| Formula | Space group | Functional | Interband contribution to ε2 at 1.25 eV |
|---|---|---|---|
| Sr3MnCd2Cu3S9 | Imma | ML-r2SCAN | 2.44 |
| HfZr3As2P2 | P3m1 | ML-r2SCAN | 27.8 |